Surrogate-model predictions

Calculations on hexagonal copper(I) iodide (11-20)/rhombohedral Sb₂Te₂Se(0001) with ML-predicted r2SCAN+rVV10 yield a work of separation of 0.18 J/m².
Calculations on tetragonal titanium trialuminide (112)/cubic gold(100) with ML-predicted r2SCAN+rVV10 yield a work of separation of 3.07 J/m².
With ML-predicted r2SCAN+rVV10, we obtain for P63/mmc Be(0001) on F-43m BP(100) (remark: this method failed a lab check: work of separation) a work of separation of 2.82 J/m².
With ML-predicted r2SCAN+rVV10, we obtain for a film of titanium(0001) on Mo-terminated trimolybdenum silicide (001) (A15 structure) (remark: this method has passed no lab check, and failed one on pairs that react) a work of separation of 4.75 J/m².